# Predictions of a model fitted to DFT for materials that may not exist

Calculations on tetragonal Ti₂₄Nb₈Ni₃Rh [P4mm, no. 99] with ML-r²SCAN yield a bulk resistivity at room temperature of 94 μΩ·cm.

With ML-r²SCAN, we obtain for a neutral sulfur-site vacancy (V_S) in triclinic Li₂Mo₃S₄ [P1̄, no. 2] (S-rich) an energy of formation of 3.63 eV.